Q: What does ML-DFT-r2SCAN give for the (0 0 1) face of Ba2Yb(BO3)2I [P21/m] (from the bulk band edges)?
A: The ionization potential is 5.02 eV.

Q: What does ML-r2SCAN+rVV10 give for the (3 1 1) face of CMnRuGa [F-43m]?
A: The surface energy σ is 1.97 J m⁻².

Task: estimate the ML-r2SCAN+rVV10 result for BeTe(110) (F-43m) on top of NdPt2(110) (Fd-3m) (remark: this method failed a lab check).
Answer: W_sep 1.73 J m⁻²

Q: What does ML-r2SCAN+rVV10 give for the (110) surface of MgIn2Te2Se2 [Cccm] (from the bulk band edges)?
A: The ionization potential is 5.90 eV.

Q: What does ML-DFT-r2SCAN give for an amorphous SiO2/HfO2 stack with an oxide layer whose cations are 75% sodium and 25% samarium (remark: a learned potential made the glass; this method failed a lab check; the HfO2 is largely crystalline)?
A: The ΔVt is -1.364 V.

Task: estimate the ML-r2SCAN+rVV10 result for α-In2Se3 monolayer (tetrahedral In down) on a CoSi2(111) electrode.
Answer: rigid work of separation 0.31 J m⁻²

Task: estimate the ML-DFT-r2SCAN result for MoPt5Ge2 [Immm].
Answer: estimated band-gap energy 0.00 eV

Task: estimate the ML-r2SCAN with HSE06 band edges result for Na on Zn's site in NaLi5Zn3S6 [P31m] (in the growth that favours it most) (remark: further charges may be stable).
Answer: midgap formation energy -0.01 eV

Q: What does ML-DFT-r2SCAN give for CuLa2O4 [Fd-3m] (at 300 K)?
A: The κ_lat without phonon-isotope scattering is 2.86 W/(m·K).

Q: What does ML-DFT-r2SCAN give for P solute in Ti at 700 K?
A: The free energy of grain boundary segregation is -0.67 eV.

Task: estimate the ML-DFT-r2SCAN result for Si2GeSb3Rh3 [P3m1].
Answer: heat of formation -0.35 eV/atom

Task: estimate the ML-r2SCAN+rVV10 result for the (1 0 0) face of Rb2YPuS4 [P2/m].
Answer: ionization potential 2.34 eV

Task: estimate the ML-r2SCAN with HSE06 band edges result for a Vac_Zn center in Mg30Zn8ZrO40 [P3] (remark: further charges may be stable).
Answer: charge-state transition level (-/0) referenced to the VBM 0.89 eV

Task: estimate the ML-r2SCAN+U result for Cs2NaCeFeF9 [R3m] (remark: without LO-TO splitting).
Answer: highest Γ-point phonon frequency 516 cm-1

Task: estimate the ML-DFT-r2SCAN result for Ba3Y3Zn4In3GaIr [P-4m2].
Answer: incompressibility 45.7 GPa

Task: estimate the ML-r2SCAN+rVV10 result for Sm10H6AlN6NaO8 [P-1] (remark: without LO-TO splitting).
Answer: highest Γ-point phonon frequency 2618 cm-1

Task: estimate the ML-r2SCAN with HSE06 band edges result for I on O's site in Hf2ON2 [P1] (in the growth that favours it most) (remark: further charges may be stable).
Answer: midgap formation energy 3.85 eV

Task: estimate the ML-r2SCAN+rVV10 result for LuInS2 [R-3m].
Answer: incompressibility 50.2 GPa

Q: What does ML-r2SCAN+rVV10 with HSE06 band edges give for a Nd_Th center in ThS3 [P21/m] (in the growth that favours it most) (remark: further charges may be stable)?
A: The midgap formation energy is 0.45 eV.

Task: estimate the ML-DFT-HSE06 result for the (0 2 3) face of calcium selenate [Cmcm] (from the bulk band edges).
Answer: ionization potential 9.19 eV

Q: What does ML-RPBE give for the (01-1) surface of LaCeO2Br2 [P1]?
A: The DFT-RPBE OH adsorption energy is -0.66 eV.

Task: estimate the ML-r2SCAN with HSE06 band edges result for a Gd_i center in SmGd7I4Cl4O8 [P4mm] (in the growth that favours it most) (remark: further charges may be stable).
Answer: midgap formation energy 2.90 eV

Q: What does ML-r2SCAN+rVV10 give for Cr(110) (Im-3m) on top of Mo5Si3(110) (I4/mcm), fit 3 (remark: this method failed a lab check)?
A: The W_sep is 4.66 J m⁻².

Q: What does ML-DFT-HSE06 give for PdHf3S6 [R-3]?
A: The estimated band-gap energy is 0.49 eV.

Q: What does ML-DFT-r2SCAN give for La3Y6Hf2Ga3GeRh4 [P-4m2]?
A: The heat of formation is -0.71 eV/atom.

Task: estimate the ML-r2SCAN+D4 result for PaOCl3 [P-1].
Answer: elastic shear modulus 9.7 GPa

Task: estimate the ML-DFT-r2SCAN result for amorphous 62.1CaO·13La2O3·24.9SiO2 (remark: a learned potential made the glass).
Answer: static relative permittivity ε_r 14.8

Task: estimate the ML-DFT-r2SCAN result for MgGa2F8 [C2/m].
Answer: static ε_r 6.37

Task: estimate the ML-DFT-r2SCAN result for In and S on each other's sites in InS [R3m] (charge: 0).
Answer: ΔE for site exchange of a nearby atom pair 4.59 eV

Q: What does ML-DFT-HSE06 give for Co2Sn3Te3 [R-3]?
A: The estimated band-gap energy is 1.01 eV.

Q: What does ML-r2SCAN+rVV10 give for As2N7H12Cl [P312]?
A: The heat of formation is -0.34 eV/atom.

Q: What does ML-DFT-r2SCAN give for Sr4Ga2O7 [R-3m]?
A: The static ε_r is 15.8.